Machine-learning estimates, not calculations

gallium mononitride (GaN), Hf-Ca pair (HfGa–CaGa) | estimated HSE06 hybrid DFT (remark: shallow levels aren't counted) | transition level above valence band (+1/0) 0.15 eV
monoclinic hafnium(IV) oxide, La-Cu pair (LaHf–CuHf) | estimated HSE06 hybrid DFT (remark: shallow levels aren't counted) | transition level above valence band (0/-1) 0.93 eV
zinc-blende GaAs (F-43m), Cd on Ga's site next to Cl on As's site | estimated HSE06 hybrid DFT (remark: shallow levels aren't counted) | transition level above valence band (+1/-1) 1.26 eV
bixbyite In2O3 (Ia-3), Lu on In's site next to S on O's site | ML-HSE06 hybrid DFT (remark: shallow levels aren't counted) | transition level above valence band (+6/+4) 0.67 eV
α-aluminum(III) oxide, Mn-C pair (MnAl–CAl) | surrogate HSE06 hybrid DFT (remark: shallow levels aren't counted) | transition level above valence band (-2/-3) 6.12 eV
boron nitride (BN) (No. 216), Re-Ga pair (ReB–GaB) | ML-predicted HSE06 hybrid DFT (remark: shallow levels aren't counted) | transition level above valence band (-1/-2) 5.51 eV
rhombohedral lanthanum aluminium oxide (No. 167), Y-Sn pair (YLa–SnLa) | estimated HSE06 hybrid DFT (remark: shallow levels aren't counted) | transition level above valence band (+1/-1) 3.85 eV
alpha-quartz SiO2 (P3221), Ag on Si's site next to Hf on Si's site | ML-predicted HSE06 hybrid DFT (remark: shallow levels aren't counted) | transition level above valence band (+1/0) 0.66 eV
cubic scandium sesquioxide (No. 206), Cr-Hf pair (Cr_i–Hf_Sc) | ML-predicted HSE06 hybrid DFT (remark: shallow levels aren't counted) | transition level above valence band (+1/0) 4.89 eV
4H-SiC (P63mc), As on Si's site next to Mg on C's site | ML-HSE06 hybrid DFT (remark: shallow levels aren't counted) | transition level above valence band (+1/0) 1.03 eV
elemental silicon (Si), Cr-Cl pair (Cr_i–Cl_i) | ML-estimated HSE06 hybrid DFT (remark: shallow levels aren't counted) | transition level above valence band (+2/+1) 0.28 eV
monoclinic zirconium(IV) oxide, Te-Sc pair (TeO–ScZr) | estimated HSE06 hybrid DFT (remark: shallow levels aren't counted) | transition level above valence band (+5/+3) 0.87 eV
β-trisilicon tetranitride, C-Ca pair (C_i–Ca_Si) | ML-estimated HSE06 hybrid DFT (remark: shallow levels aren't counted) | transition level above valence band (+2/+1) 0.44 eV
InGaZnO4 (P2/m), Ge on Ga's site next to Li on In's site, an ordered alloy | surrogate HSE06 hybrid DFT (remark: shallow levels aren't counted) | transition level above valence band (+2/+1) 0.02 eV
zinc monoxide (ZnO), Mn-F pair (Mn_i–F_i) | estimated HSE06 hybrid DFT (remark: shallow levels aren't counted) | transition level above valence band (+3/+2) 0.44 eV
carbon (C) (No. 227), Se-vacancy complex (VC–SeC) | ML-predicted HSE06 hybrid DFT (remark: shallow levels aren't counted) | transition level above valence band (+1/0) 1.09 eV
hafnon (hafnium(IV) silicate), Ti-Mg pair (TiHf–MgHf) | estimated HSE06 hybrid DFT (remark: shallow levels aren't counted) | transition level above valence band (0/-1) 1 eV
alpha-quartz germanium(IV) oxide (No. 152), F-S pair (F_i–S_O) | estimated HSE06 hybrid DFT (remark: shallow levels aren't counted) | transition level above valence band (+3/+1) 0.8 eV
β-gallium sesquioxide, N-Ga pair (N_i–Ga_i) | ML-HSE06 hybrid DFT (remark: shallow levels aren't counted) | transition level above valence band (+4/+2) 1.05 eV
ceria (ceric oxide) (No. 225), Be-Ce pair (Be_i–Ce_O) | ML-predicted HSE06 hybrid DFT (remark: shallow levels aren't counted) | transition level above valence band (+8/+7) 0.76 eV
2H-moly disulfide, Sr-Re pair (SrMo–ReMo) | ML-HSE06 hybrid DFT (remark: shallow levels aren't counted) | transition level above valence band (0/-1) 0.32 eV